compound; symmetry; functional; electron-phonon resistivity at 300 K [μΩ cm]
Er₂NbCo₂; Immm; ML-r²SCAN; 47
Sc₂Ni₂Zn; Immm; ML-r²SCAN; 24.4
Ti₂H₃; Cmmm; ML-PBEsol; 23.7
Ni₃GaAl₃; Ia3̄d; ML-r²SCAN; 9.1
Zr₃B₃N; R3m; ML-r²SCAN; 25.1
Mg₄Ag₃Ga₂; C2/m; ML-r²SCAN; 10.0
Hf4RhN3; P1; ML-r²SCAN; 61
Lu₅GaTe₄; I4/m; ML-PBEsol; 27.4
Pr₂ScGa; C222; ML-r²SCAN; 131
Rh3Hg; Fm-3m; ML-r²SCAN; 16.1
Ti₄Be₂C₅; P3̄m1; ML-r²SCAN; 12.1
PtGe2; Fm-3m; ML-PBEsol + spin-orbit coupling; 25.3
SmCuSn; P6₃mc; ML-r²SCAN; 32.3
Mo₂ZnAl₄B₂; Cmmm; ML-PBEsol; 23.2
Mg4Pd2Cu; R-3m; ML-r²SCAN; 7.1
EuRuAs₂; P4/nmm; ML-PBEsol; 39.1
LuPt₂CdBi₂; I4̄2d; ML-r²SCAN; 32.9
HfNbC₂; P4/mmm; ML-r²SCAN; 20.0
LaAu₃C₃; R3̄; ML-r²SCAN; 40.8
LaBe2N2; I4/mcm; ML-r²SCAN; 28.4
Hg₃In; C222; ML-PBEsol + spin-orbit coupling; 30.1
Mg₃Sc₄Ga₄Ag; P6₃/mmc; ML-r²SCAN; 61
TaB2; P6/mmm; ML-r²SCAN; 10.9
CsNiSb; P4/nmm; ML-PBEsol; 49
Ta₆O; P3̄1c; ML-r²SCAN; 67
Li₂Ni₂Bi₃Sb; I4̄; ML-PBEsol + spin-orbit coupling; 43.9
Rb2BaC; I4mm; ML-PBEsol; 27.2
CaIr; R3̄m; ML-r²SCAN; 25.4
Zr₂Be₂Ga₅C₇; R3̄m; ML-r²SCAN; 27.8
Ti₃Ga₂; P4/m; ML-r²SCAN; 102
Ti₂VCu; P4/mmm; ML-PBEsol; 70
ScPt2Sr2; Pmmn; ML-r²SCAN; 36.4